Within ML-r2SCAN+rVV10 with HSE06 band edges, the ML BiOBr/PtTe interface (remark: this method failed a lab check) is found to have an electron barrier of -0.04 eV. the ML MoSe2/Mo(110) interface was studied in ML-r2SCAN+rVV10 with HSE06 band edges (remark: this method failed a lab check), where its electron barrier equals 0.76 eV. Within ML-r2SCAN+rVV10 with HSE06 band edges, the ML MoSi2N4/Cu(111) interface (remark: this method failed a lab check) is found to have an electron barrier of 0.60 eV. the ML HfS2/IrO2(110) interface was studied in ML-r2SCAN+rVV10 with HSE06 band edges (remark: this method failed a lab check), where its electron barrier equals 0.98 eV. Within ML-r2SCAN+rVV10 with HSE06 band edges, the ML PtTe2/1T-TaS2 interface (remark: this method failed a lab check) is found to have an electron barrier of 0.84 eV. Within ML-r2SCAN+rVV10 with HSE06 band edges, the ML BiOCl/TiC(100) interface (remark: this method failed a lab check) is found to have an electron barrier of -0.08 eV. the ML SnO/Au(110) interface was studied in ML-r2SCAN+rVV10 with HSE06 band edges (remark: this method failed a lab check), where its electron barrier equals 1.60 eV. the ML MoSSe (Se side down)/Pb(111) interface was studied in ML-r2SCAN+rVV10 with HSE06 band edges (remark: this method failed a lab check), where its electron barrier equals 0.60 eV.